Machine-learning estimates for known or invented materials.

Task: estimate the ML-r2SCAN+rVV10 with HSE06 band edges result for an α-Ga(001) contact on tetragonal InGaP2(100) [zincblende (110)] (remark: this method failed a lab check).
Answer: n-type Schottky barrier 1.04 eV

Q: What does ML-r2SCAN+rVV10 with HSE06 band edges give for a tetragonal MnIr(112) contact on cubic MgAl2O4(110) (remark: this method failed a lab check)?
A: The n-type Schottky barrier is 3.57 eV.

Q: What does ML-r2SCAN+rVV10 with HSE06 band edges give for P4/nmm PaAs2(001) on Fm-3m MgSe(100) (remark: this method failed a lab check)?
A: The n-type Schottky barrier is 1.44 eV.

Task: estimate the ML-r2SCAN+rVV10 with HSE06 band edges result for a WC-type MoP(10-10) contact on rhombohedral Bi2Se3(0001) (remark: this method failed a lab check).
Answer: n-type Schottky barrier -0.54 eV